ML estimates for materials that may not exist

monolayer MoSi2N4 on Pt3Sn(111) was studied in ML-r2SCAN+rVV10, where its work of adhesion W_adh for rigid separation equals 0.5 J m-2. Pd4I3Sb in I4/mmm was studied in ML-DFT-r2SCAN, where its estimated bandgap equals 0.0 eV. Within ML-DFT-r2SCAN, a neutral vacancy on the silver sublattice in BaAg5 in P6/mmm, hexagonal (Ag-rich) is found to have a defect formation energy of 0.6 eV. Al2Zn4Sn9C8N4 in R3m was studied in ML-r2SCAN+rVV10, where its bulk modulus equals 126 GPa. Within ML-DFT-r2SCAN, non-crystalline La20.6Y12.8Si5.4O61.1 (remark: a learned potential made the glass) is found to have a formation energy of -3.5 eV atom⁻¹. Within ML-r2SCAN+rVV10, non-crystalline CoN (atomic ratio Co:N = 76:24, 2.482 g/cm3) (remark: a learned potential made the glass) is found to have a formation energy of 0.3 eV atom⁻¹. Within ML-DFT-r2SCAN, Y4SbAs3 in Pm-3m, cubic is found to have a Drude plasma energy ħΩ_p of 1.8 eV. Within ML-DFT-r2SCAN, ScTa3O9 in C2/c is found to have a static dielectric constant κ of 9.